Formula  Space group  Method  Result
La2Co3Si8Ni19Sn2  P-4m2, #115  ML-DFT-r2SCAN  Im ε_inter at ħω = 2 eV 19
F-43m InP(111)A on Pm-3m BaSnO3(100)  -  ML-r2SCAN+rVV10 with HSE06 band edges  conduction band step from BaSnO3 to InP 0.7 eV
MgSc4ZnO8  Pca2_1, #29  ML-r2SCAN+U  lattice vibrational free energy at 1000 K -192 meV per atom
TlSb(SO4)2  R-3, #148  ML-r2SCAN shifted to the HSE06 gap with spin–orbit coupling  birefringence at a wavelength of 589 nm 0.021